Calculated results with some random noise added

At the approximate HSE level, the N–Sc complex (NO–ScMg) in B1 MgO shows an E_b for N_O[0] + Sc_Mg[+1] -> (N_O–Sc_Mg)[+1] (positive if bound) of 0.43 eV.